Estimates for ideal, clean interfaces

According to surrogate r2SCAN+rVV10, a TeO2(100) (P41212)/NbBO4(110) (I41/amd) junction has a W_sep of 0.19 J m-2.
At the surrogate r2SCAN+rVV10 level, a Ru7B3(10-10) (P63mc)/GeSe(100) (Pnma) junction (remark: this method failed a lab check: work of separation) shows a W_sep of 2.61 J m-2.
According to surrogate r2SCAN+rVV10, a CrSb(10-10) (P63/mmc)/La2O2Se(01-11) (P-3m1) junction (remark: this method failed a lab check: work of separation) has a W_sep of 0.56 J m-2.
At the surrogate r2SCAN+rVV10 level, P4/mmm PdHg(101) on C2/m Hf2Te(001) shows a W_sep of 1.48 J m-2.
According to surrogate r2SCAN+rVV10, an YH2(111) (Fm-3m)/PbF2(111) (Fm-3m) junction (remark: this method failed a lab check: work of separation) has a W_sep of 0.8 J m-2.
At the surrogate r2SCAN+rVV10 level, a CaTiO3(010) (Pnma)/Bi2SiO5(110) (Cmc21) junction shows a W_sep of 1.24 J m-2.
According to surrogate r2SCAN+rVV10, a Nb2O5(100) (C2/c)/Na3Sb(10-10) (P63/mmc) junction has a W_sep of 0.86 J m-2.
At the surrogate r2SCAN+rVV10 level, a NiS(10-11) (R3m)/Nb2O5(100) (C2/c) junction (remark: this method failed a lab check: work of separation) shows a W_sep of 0.92 J m-2.
At the surrogate r2SCAN+rVV10 level, a NiB(111) (Cmcm)/LaCuOS(001) (P4/nmm) junction (remark: this method failed a lab check: work of separation) shows a W_sep of 1.71 J m-2.
According to surrogate r2SCAN+rVV10, a Te(10-10) (P3121)/ZnS(110) (F-43m) junction has a W_sep of 0.23 J m-2.
According to surrogate r2SCAN+rVV10, a TiS2(0001) (P-3m1)/CuGaO2(01-12) (R-3m) junction has a W_sep of 0.53 J m-2.
According to surrogate r2SCAN+rVV10, the Li(110)/Nb2O5(100) interface (remark: this method failed a lab check: a work of adhesion's change between two substrates) has a W_sep of 2.26 J m-2.